Cs2SrO3 (C2/m) by ML-DFT-HSE06 => estimated minimum direct energy gap 3.68 eV
Fr₂RuF₈ (#12) by ML-DFT-HSE06 => estimated minimum direct energy gap 3.09 eV
CaVAsO₆ (#163) by ML-DFT-HSE06 => estimated minimum direct energy gap 3.21 eV
CsCeSn₂Ge₂Te₆ (#88) by ML-DFT-HSE06 => estimated minimum direct energy gap 1.42 eV
ordered RbZn₀.₆Hg₀.₄As (#1) by ML-DFT-HSE06 => estimated minimum direct energy gap 1.16 eV
SrPt₄As₆ (#15) by ML-GW (G0W0 from HSE06) => estimated minimum direct energy gap 0.83 eV
Pb2ZnSe3 (Immm) by ML-DFT-HSE06 => estimated minimum direct energy gap 1.11 eV
RbVW₂O₉ (#35) by ML-DFT-HSE06 => estimated minimum direct energy gap 3.21 eV
LiRa₅Nb₅O₁₇(SO₄) (#9) by ML-r2SCANh => estimated minimum direct energy gap 4.31 eV
CuNOF₄ (#9) by ML-r2SCAN+rVV10 => estimated minimum direct energy gap 1.50 eV
Cs₈BaTi₂O₉ (#1) by ML-DFT-HSE06 => estimated minimum direct energy gap 4.00 eV
Cs6CdHgH10 (I4/mcm) by ML-DFT-r2SCAN => estimated minimum direct energy gap 2.81 eV
C₉H₉NO₂S (#2) by ML-DFT-r2SCAN => estimated minimum direct energy gap 3.52 eV
Ba₂SnIrO₆ (#166) by ML-DFT-r2SCAN => estimated minimum direct energy gap 0.22 eV
Lu₅Y₁₁O₂₄ (#1) by ML-DFT-r2SCAN => estimated minimum direct energy gap 4.44 eV
Bi2Mg2Se5 (P-3m1) by ML-r2SCAN+rVV10 => estimated minimum direct energy gap 1.24 eV
Cs₂PtSb₂ (#63) by ML-r2SCAN+rVV10 => estimated minimum direct energy gap 0.97 eV
Cs₃DySc₂O₆ (#193) by ML-DFT-HSE06 (remark: 4f levels left out) => estimated minimum direct energy gap 4.46 eV
ordered Ba₀.₇₅Sr₀.₂₅CeSb₂ (#166) by ML-DFT-HSE06 => estimated minimum direct energy gap 0.81 eV
C₂₂H₃₈Cl₂O₆S₂ (#2) by ML-DFT-HSE06 => estimated minimum direct energy gap 5.45 eV
Ca₂HfO₄ (#2) by ML-DFT-r2SCAN => estimated minimum direct energy gap 4.48 eV
Ca2SnBr6 (R-3m) by ML-DFT-HSE06 => estimated minimum direct energy gap 3.80 eV
ordered MgTe₀.₇₅Se₀.₂₅ (#65) by ML-r2SCAN+rVV10 => estimated minimum direct energy gap 1.43 eV
Li6MgF8 (Fm-3m) by ML-DFT-r2SCAN => estimated minimum direct energy gap 8.52 eV